Estimates for ideal, clean interfaces

formula	method	remark	interfacial work of separation [J/m^2]
monoclinic In2Ge2O7(010)/rock-salt LiI(111) interface	ML-predicted r²SCAN+rVV10	-	1.3
hexagonal LaBr3(10-10)/cubic Li2S(111) interface	ML-predicted r²SCAN+rVV10	-	0.2
cubic PbS(110)/γ-Sr2GeSe4(010) interface	ML-predicted r²SCAN+rVV10	-	0.6
orthorhombic Y3Ge5(001)/rhombohedral CuInO2(11-20) interface	ML-predicted r²SCAN+rVV10	this method failed a lab check: work of separation	1.5
Co(0001)/Ti-terminated Ti2SC(0001) (211 MAX structure)	ML-predicted r²SCAN+rVV10	this method has passed no lab check, and failed one on pairs that react	4.7
P4/mcc NbTe4(100) on Pm-3m ScAl3(110)	ML-predicted r²SCAN+rVV10	-	1.4
cubic CoGa(110)/hexagonal ZrB2(10-11) interface	ML-predicted r²SCAN+rVV10	-	3.2
cubic NiMnSb(111)/hexagonal Sm(0001) interface	ML-predicted r²SCAN+rVV10	-	2.4
ferroelectric orthorhombic ZrO2(100)/cubic Xe(111) interface	ML-predicted r²SCAN+rVV10	-	0.2
Ta(110) on B-ended YB2(0001) (aluminium diboride structure)	ML-predicted r²SCAN+rVV10	this method has passed no lab check, and failed one on pairs that react	6.9
cubic PdCu3(100)/tetragonal PtS(110) interface	ML-predicted r²SCAN+rVV10	this method failed a lab check: work of separation	2.2
tetragonal PaAs2(001)/tetragonal Ni3P(100) interface	ML-predicted r²SCAN+rVV10	-	2.2
C15 MgCu2(100)/A15 Cr3Si(100) interface	ML-predicted r²SCAN+rVV10	-	3.2
Fm-3m Rh2P(110) on P6/mmm YSi2(11-20)	ML-predicted r²SCAN+rVV10	-	2.7
tetragonal InBi(001)/cubic HoTl(110) interface	ML-predicted r²SCAN+rVV10	-	1.1
P4/mbm YB4(110) on Fm-3m Au(100)	ML-predicted r²SCAN+rVV10	-	3.1
Fm-3m TbN(100) on Cmc21 Bi2GeO5(100)	ML-predicted r²SCAN+rVV10	-	1.5
C15 ZrW2(110)/cubic Cu3NbSe4(110) interface	ML-predicted r²SCAN+rVV10	this method failed a lab check: work of separation	3
tetragonal Ba3In2O6(001)/rock-salt NiO(100) interface	ML-predicted r²SCAN+rVV10	-	1.2
orthorhombic Mo2C(010)/tetragonal MnIr(112) interface	ML-predicted r²SCAN+rVV10	-	4.3
rhombohedral Pt3Te4(0001)/monoclinic CuAl(001) interface	ML-predicted r²SCAN+rVV10	-	1.2
bcc Ta(100)/SiC(100) [F-43m] interface	ML-predicted r²SCAN+rVV10	this method failed a lab check: work of separation	5.2
Pnma ZrPtGe(101) on C2/m CuAl(10-1)	ML-predicted r²SCAN+rVV10	-	3.2
tetragonal MnIr(112)/monoclinic SrBi2O4(100) interface	ML-predicted r²SCAN+rVV10	this method failed a lab check: work of separation	1.2